Source of all values: a machine-learned model estimating the named method's output, not calculations or measurements. Some random noise has been added.

Entry for the (P_Sb–Ti_i) defect complex in gallium antimonide (GaSb): ML-predicted DFT-HSE06 binding energy (neutral defects, positive means attraction) = 0.7 eV.
Method: ML-predicted DFT-HSE06; property: binding energy (positive if they attract) (between neutral defects); structure: the complex formed by a Hf dopant on a Be site and a Sb dopant on an O site in wurtzite BeO (No. 186); value: about 3.27 eV.
The ML-predicted DFT-HSE06 binding energy (positive if they attract) (between neutral defects) for iron at an interstitial site complexed with a nitrogen dopant on an oxygen site in beta-Ga<sub>2</sub>O<sub>3</sub> is 3.0 eV.
The ML-predicted DFT-HSE06 value of the association energy (neutral defects, > 0 is attractive) for the F(i)-F(O) complex in ZrSiO4 (I41/amd) is 4.8 eV.
Estimated binding energy (positive if they attract) (between neutral defects) for the Fe_i-Se_O associate in anatase titanium dioxide (ML-predicted DFT-HSE06): about 0.4 eV.
The ML-predicted DFT-HSE06 result for the E_bind (neutral pair from neutral constituents, positive = bound) of the Br(N)-Co(B) associate in h-boron nitride is about 5.3 eV.
